At the ML-r2SCAN+rVV10 with HSE06 band edges level, a film of Fe (110) on Hf-terminated SrHfO₃ (010) (orthorhombic perovskite structure) shows an electron barrier height of 2.28 eV.
At the ML-r2SCAN+D3 level, a-Ga–As–Se–S (12 at.% Ga, 17 at.% As, 28 at.% Se and 43 at.% S) (remark: a learned potential made the glass) shows a predicted bandgap without tail states of 1.59 eV.